Estimates for ideal, clean interfaces

{"formula": "P4/nmm NdOCl(001) on Cmc21 SrBi2Ta2O9(100)", "xc": "estimated r2SCAN+rVV10", "ideal work of separation [J/m^2]": 0.8}
{"formula": "ZrSe₂(0001) on a BaS(100) substrate", "xc": "estimated r2SCAN+rVV10", "ideal work of separation [J/m^2]": 0.4}
{"formula": "Ca₃Ti₂O₇(100) on an InGaP₂(001) [zincblende (100)] substrate", "xc": "estimated r2SCAN+rVV10", "ideal work of separation [J/m^2]": 1.2}
{"formula": "Fm-3m VN(100) on Pnma GeSe(100)", "xc": "estimated r2SCAN+rVV10", "remark": "this method failed a lab check: work of separation", "ideal work of separation [J/m^2]": 0.9}
{"formula": "NdPdBi(110) on a Cu₂CdSnTe₄(101) substrate", "xc": "estimated r2SCAN+rVV10", "ideal work of separation [J/m^2]": 1.3}
{"formula": "YCu₅(112̄1) on a VNi₃(112) substrate", "xc": "estimated r2SCAN+rVV10", "ideal work of separation [J/m^2]": 3.9}
{"formula": "P4/mcc TaTe4(100) on Im-3m Ta(100)", "xc": "estimated r2SCAN+rVV10", "ideal work of separation [J/m^2]": 2.9}
{"formula": "Y₂C(0001) on a Li(110) substrate", "xc": "estimated r2SCAN+rVV10", "ideal work of separation [J/m^2]": 1.3}
{"formula": "LuMg(100) on a Cu₃Al(100) substrate", "xc": "estimated r2SCAN+rVV10", "ideal work of separation [J/m^2]": 2.9}
{"formula": "AcH₂(111) on a Ba₂ZrS₄(001) substrate", "xc": "estimated r2SCAN+rVV10", "remark": "this method failed a lab check: work of separation", "ideal work of separation [J/m^2]": 0.9}
{"formula": "PtIn₂(110) on a HoTe(100) substrate", "xc": "estimated r2SCAN+rVV10", "ideal work of separation [J/m^2]": 1.4}
{"formula": "CoAl(110) on a Pd(100) substrate", "xc": "estimated r2SCAN+rVV10", "ideal work of separation [J/m^2]": 4.5}
{"formula": "CoCr₂O₄(100) on a PbZrO₃(001) substrate", "xc": "estimated r2SCAN+rVV10", "ideal work of separation [J/m^2]": 2}
{"formula": "BaCu₂S₂(101) on an AgScSe₂(101̄0) substrate", "xc": "estimated r2SCAN+rVV10", "ideal work of separation [J/m^2]": 1.6}
{"formula": "MnPd(101) on a FePt(101) substrate", "xc": "estimated r2SCAN+rVV10", "ideal work of separation [J/m^2]": 3.3}
{"formula": "NbGa₃(001) on a SrTiO₃(100) substrate", "xc": "estimated r2SCAN+rVV10", "remark": "this method failed a lab check: work of separation", "ideal work of separation [J/m^2]": 2.4}
{"formula": "P63/mmc Ti2GaN(0001) on I4/mmm Sr2ZnN2(001)", "xc": "estimated r2SCAN+rVV10", "remark": "this method failed a lab check: work of separation", "ideal work of separation [J/m^2]": 0.9}
{"formula": "Ta(110) coating on OsB₂(110)", "xc": "estimated r2SCAN+rVV10", "remark": "this method has passed no lab check, and failed one on pairs that react", "ideal work of separation [J/m^2]": 5.4}
{"formula": "Cu(100) on a Th₃N₄(0001) substrate", "xc": "estimated r2SCAN+rVV10", "remark": "this method failed a lab check: work of separation", "ideal work of separation [J/m^2]": 1.7}
{"formula": "TbHg(110) on a trigonal SiO₂(101̄0) substrate", "xc": "estimated r2SCAN+rVV10", "remark": "this method failed a lab check: work of separation", "ideal work of separation [J/m^2]": 3}
{"formula": "Ta(111) on a ScB₂(0001) substrate", "xc": "estimated r2SCAN+rVV10", "ideal work of separation [J/m^2]": 5.6}
{"formula": "ZrS₂(0001) on a BaMg₂Sb₂(0001) substrate", "xc": "estimated r2SCAN+rVV10", "ideal work of separation [J/m^2]": 0.5}
{"formula": "PdCoO₂(011̄5) on a Hf₅Al₃N(0001) substrate", "xc": "estimated r2SCAN+rVV10", "ideal work of separation [J/m^2]": 4.3}
{"formula": "ScAl₃(110) on a Ba₂NF(011̄2) substrate", "xc": "estimated r2SCAN+rVV10", "remark": "this method failed a lab check: work of separation", "ideal work of separation [J/m^2]": 0.5}